Machine-learning estimates, not calculations

Compound & Method & Remark & Result \\
\hline
Pt(001) on a B$_{2}$O$_{3}$(01$\bar{1}$1) substrate & surrogate r2SCAN+rVV10 & this method failed a lab check: a work of adhesion's change between two substrates & interfacial cleavage energy 0.36 J/m^2 \\
R$\bar{3}$m Pt$_{3}$Te$_{4}$(0001)/P6$_{3}$/mmc Cd(0001) & surrogate r2SCAN+rVV10 & - & work of separation (WoS) 0.66 J/m^2 \\
Pnma SrNbO$_{3}$(100)/Pm$\bar{3}$m LaMg(110) & surrogate r2SCAN+rVV10 & - & work of separation (WoS) 2.34 J/m^2 \\
P6$_{3}$/mcm Hf$_{5}$Ge$_{3}$(10$\bar{1}$0)/Pnma GdScO$_{3}$(100) & surrogate r2SCAN+rVV10 & this method failed a lab check: work of separation & work of separation (WoS) 2.69 J/m^2 \\
Fm-3m DyH2(111) on Pmmn Cu3Sn(021) & surrogate r2SCAN+rVV10 & - & work of separation (WoS) 1.75 J/m^2 \\
Fm$\bar{3}$m YSe(100)/P6/mmm YCo$_{5}$(0001) & surrogate r2SCAN+rVV10 & - & work of separation (WoS) 2.6 J/m^2 \\
P3$_{1}$21 IrGe$_{4}$(10$\bar{1}$1)/Pnma BiCuS$_{2}$(001) & surrogate r2SCAN+rVV10 & this method failed a lab check: work of separation & work of separation (WoS) 0.64 J/m^2 \\
Pb(001) on a TaC(001) substrate & surrogate r2SCAN+rVV10 & this method has passed no lab check, and failed one on pairs that react & interfacial cleavage energy 0.98 J/m^2 \\
Fm$\bar{3}$m KBr(110)/P6$_{3}$/mmc BN(0001) & surrogate r2SCAN+rVV10 & - & work of separation (WoS) 0.23 J/m^2 \\
Fd$\bar{3}$m NdPt$_{2}$(110)/P4$_{2}$/nmc Nb$_{4}$O$_{5}$(100) & surrogate r2SCAN+rVV10 & - & work of separation (WoS) 3.42 J/m^2 \\
P$\bar{6}$m2 TaN(11$\bar{2}$0)/Pm$\bar{3}$n Nb$_{3}$Sn(110) & surrogate r2SCAN+rVV10 & - & work of separation (WoS) 4.29 J/m^2 \\
I4/mcm Zr$_{2}$Ni(101)/Fm$\bar{3}$m Ag(100) & surrogate r2SCAN+rVV10 & - & work of separation (WoS) 2.65 J/m^2 \\
Fm$\bar{3}$m TaN(100)/Im$\bar{3}$m W(110) & surrogate r2SCAN+rVV10 & - & work of separation (WoS) 4.14 J/m^2 \\
Fm$\bar{3}$m Pb(111)/Fd$\bar{3}$m C(111) & surrogate r2SCAN+rVV10 & this method failed a lab check: work of separation & work of separation (WoS) 2.43 J/m^2 \\
P63mc MoN(10-10) on P4/nmm ThOTe(001) & surrogate r2SCAN+rVV10 & this method failed a lab check: work of separation & work of separation (WoS) 0.67 J/m^2 \\
Fm-3m SrO(100) on Pnma Ca2Sn(001) & surrogate r2SCAN+rVV10 & - & work of separation (WoS) 0.71 J/m^2 \\
Pm$\bar{3}$m ScPd$_{3}$(100)/F$\bar{4}$3m CdS(100) & surrogate r2SCAN+rVV10 & this method failed a lab check: work of separation & work of separation (WoS) 2.49 J/m^2 \\
P6$_{3}$/mmc PdTe(0001)/P4$_{2}$/mnm TiO$_{2}$(100) & surrogate r2SCAN+rVV10 & this method failed a lab check: work of separation & work of separation (WoS) 0.47 J/m^2 \\
Fm$\bar{3}$m CoSi$_{2}$(111)/Fd$\bar{3}$m Bi$_{2}$Ru$_{2}$O$_{7}$(111) & surrogate r2SCAN+rVV10 & - & work of separation (WoS) 3.07 J/m^2 \\
Pm$\bar{3}$m NbRh$_{3}$(100)/Fm$\bar{3}$m TaN(100) & surrogate r2SCAN+rVV10 & - & work of separation (WoS) 3.79 J/m^2 \\
I4$_{1}$md NbAs(001)/F$\bar{4}$3m BeS(100) & surrogate r2SCAN+rVV10 & this method failed a lab check: work of separation & work of separation (WoS) 2.73 J/m^2 \\
Ir(111) on a B$_{2}$O$_{3}$(01$\bar{1}$1) substrate & surrogate r2SCAN+rVV10 & this method failed a lab check: a work of adhesion's change between two substrates & interfacial cleavage energy 0.48 J/m^2 \\
Pm$\bar{3}$m SrMg(110)/Fm$\bar{3}$m SrS(100) & surrogate r2SCAN+rVV10 & this method failed a lab check: work of separation & work of separation (WoS) 0.47 J/m^2 \\
Pm$\bar{3}$m MgAg(110)/R$\bar{3}$m CdCl$_{2}$(0001) & surrogate r2SCAN+rVV10 & this method failed a lab check: work of separation & work of separation (WoS) 0.29 J/m^2 \\
I4/mcm TlInTe2(110) on P-3m1 MgBe2N2(10-11) & surrogate r2SCAN+rVV10 & - & work of separation (WoS) 0.36 J/m^2 \\
Pm$\bar{3}$m CoGa(110)/Pm$\bar{3}$m ScRh$_{3}$(111) & surrogate r2SCAN+rVV10 & - & work of separation (WoS) 3.65 J/m^2 \\
La(111) on a Sn-terminated Ti$_{2}$SnC(0001) substrate & surrogate r2SCAN+rVV10 & this method has passed no lab check, and failed one on pairs that react & interfacial cleavage energy 2.67 J/m^2 \\
I4/mcm Fe$_{2}$B(211)/R$\bar{3}$m HgIn(01$\bar{1}$2) & surrogate r2SCAN+rVV10 & - & work of separation (WoS) 1.99 J/m^2 \\
Fm$\bar{3}$m NdSe(100)/Pnma BiCuS$_{2}$(001) & surrogate r2SCAN+rVV10 & this method failed a lab check: work of separation & work of separation (WoS) 1.38 J/m^2 \\
P4$_{2}$/mnm MoO$_{2}$(001)/Cmcm HfSi$_{2}$(010) & surrogate r2SCAN+rVV10 & - & work of separation (WoS) 2.81 J/m^2 \\
P6422 TaSi2(10-11) on R-3m NaYS2(0001) & surrogate r2SCAN+rVV10 & this method failed a lab check: work of separation & work of separation (WoS) 0.45 J/m^2 \\
F$\bar{4}$3m AlSb(110)/R$\bar{3}$c LaAlO$_{3}$(10$\bar{1}$4) & surrogate r2SCAN+rVV10 & - & work of separation (WoS) 1.36 J/m^2 \\